Approximate values: calculated results with some random noise added.

For P6/mmm LaCu2(10-11) on Fm-3m ScSb(100), the W_sep expected from approximate r2SCAN+rVV10 is about 1.26 J/m².
We consider an Y–Al defect pair (Y(Ti)–Al(Ti)) in anatase titanium(IV) oxide (No. 141), for which the approximate HSE pair binding energy (neutral defects, positive means attraction) is about 1.31 eV.
As for a Si–Cl defect pair (Si(Zr)–Cl(O)) in monoclinic zirconium(IV) oxide (remark: the host may rearrange around Cl_O–Si_Zr(+3)), the metastable transition level ε(3+/2+) measured down from the CBM with approximate HSE comes out at about 4.7 eV.
If approximate HSE is used for a H–Cd defect pair (Hᵢ–Cd(Ga)) in zinc-blende gallium monophosphide (No. 216), the resulting metastable transition level ε(-/2-) measured down from the CBM is about 0.9 eV.
What does approximate HSE give for the pair binding energy (neutral defects, positive means attraction) of a F–Ti defect pair (Fᵢ–Ti(Zr)) in m-zirconium(IV) oxide (remark: the host may rearrange around Ti_Zr–F_i(0); Ti_Zr–F_i can rearrange into a lower defect; the host may rearrange around F_i(0); F_i can rearrange into a lower defect)? 0.29 eV.
Result for a CaS (100)/Co₃O₄ (100) heterostructure, approximate r2SCAN+rVV10 with HSE06 band edges level, VBO (CaS relative to Co₃O₄): 0.5 eV.
The value we adopt for the approximate r²SCAN solute segregation energy ΔE_seg referenced to a bulk-like site in Si of bismuth occupying Ge or Si lattice sites at the interface of germanium on (111)-oriented silicon (1.95×10¹⁴ cm⁻²) is about 0.0 eV.
System: migration of the Zr interstitial in garnet Y₃Al₅O₁₂ (doubly positive) (remark: At the highest saddle the closed shell isn't the lowest electronic state; If the spin changes on the way, to 2 unpaired electrons, the barrier in r2SCAN could be as low as 1.94 eV; If the spin changes on the way, to 2 unpaired electrons, the barrier in HSE06 could be as low as 2.12 eV); functional: approximate r²SCAN; 3D migration barrier: about 2.34 eV.
For a Mo (110) contact to BiOCl monolayer (remark: the sheet didn't stay whole), approximate r2SCAN+rVV10 gives the unrelaxed work of separation W_sep as 2.3 J/m².
